Estimates from a network trained on simulations for known or invented materials

With ML-r2SCAN, we obtain for monoclinic Al<sub>6</sub>ZnSiRh (No. 9) a shear modulus of 48.0 GPa.